Calculated results with some random noise added

approximate r2SCAN run on ZnSe (F-43m), Pt migration by the interstitial mechanism, zinc-blende, charge 0 finished: activation energy for migration (in all three dimensions) = 0.48 eV